Estimates, from a fitted model

Columns: ML-estimated fundamental band gap [eV]; ML-estimated Debye temperature [kelvin]
Ba₂As₁.₈₅Sb₀.₁₅S₅: 2.10, 216
O₇SbSm₃: 4.56, 449
LaBiSTeO: 0.38, 195
GaGe₃NaTe₈: 0.94, 159
Be₂GeSe₄: 2.09, 314
CdGaInTe₄: 1.50, 176
Al₂As₄Sr₃: 1.57, 273
La3In2Te7Br: 1.03, 191
Be0.24Zn0.76Se: 3.19, 303
rhombohedral Co₀.₂₇Ni₀.₇₃TiO₃ [R3̄, rhombohedral]: 2.25, 589
Cd₄I₃S₂: 2.51, 147
CsLi₀.₀₆W₁.₉₄O₆: 3.12, 295
GdInSr₂Te₅: 1.39, 175
H₂ISm: 2.68, 224
Ge₆S₃Se₁₁Zr: 1.78, 187
orthorhombic AlClO₂ [Pna2₁, orthorhombic]: 4.75, 417